Mn3Zn6Co10Pt5 in Ama2 was studied in ML-r2SCAN, where its G equals 65 GPa. Within ML-r2SCAN, the (0001) surface of NaGaGe3As2 in R3m is found to have a γ_surf of 0.4 J/m². the interface of KTaO3 with BaZrxTi1−xO3 (x = 0.5), (001) orientation, at the in-plane lattice constant of SrZrO3 was studied in an ML model of a dielectric-dependent hybrid with spin–orbit coupling (remark: this method failed a lab check), where its conduction band discontinuity ΔEc (positive if higher in BaZr0.5Ti0.5O3) equals 0.4 eV. Within an ML model of a dielectric-dependent hybrid with spin–orbit coupling, the interface of La0.5Y0.5Al0.25Sc0.75O3 with Ba0.5Sr0.5Zr0.25Hf0.75O3, (001) orientation, at the in-plane lattice constant of BiScO3 (remark: this method failed a lab check) is found to have a conduction band discontinuity ΔEc (positive if higher in Ba0.5Sr0.5Zr0.25Hf0.75O3) of -1.0 eV. Mn3V8Si in P4nc was studied in ML-r2SCAN, where its enthalpy of formation equals -0.2 eV atom⁻¹. scandium in aluminum at 700 K was studied in ML-r2SCAN, where its grain boundary segregation free energy equals -0.4 eV. Within an ML model of the study of adsorption in HSE06+D4 (starting from r²SCAN's structures), a (001) slab of NaMnGe in P4/nmm is found to have an E_ads(H) from HSE06+D4 of 0.3 eV. The S vacancy in BaLa2S4 in Cmcm (at the allowed chemical potentials that minimize its formation energy) was studied in ML-r²SCAN+rVV10 with HSE06 band edges (remark: further charges may be stable), where its defect formation enthalpy with the Fermi energy at midgap equals -1.0 eV.